| Compound | Functional | Remark | Valence band step from the second layer to the first layer [eV] |
|---|---|---|---|
| Si1−xGex (x = 0.65625)/Si1−xGex (x = 0.6875) heterostructure, (001) orientation, at the in-plane lattice constant of Si | ML-HSE06+SOC | this method failed a lab check | -0.03 |
| In0.25Al0.375Ga0.375As/InxAl1−xAs (x = 0.4375) heterostructure, (001) orientation, at the in-plane lattice constant of AlP | ML-HSE06+SOC | this method failed a lab check | 0.06 |
| Al0.5625Ga0.4375N/Cd0.0625Zn0.9375O on Al0.1875Ga0.8125N(0001) | ML-HSE06+SOC | this method failed a lab check | -0.52 |
| GaAs0.8125P0.1875/MgS on InP(110) | ML-HSE06+SOC | this method failed a lab check | 2.39 |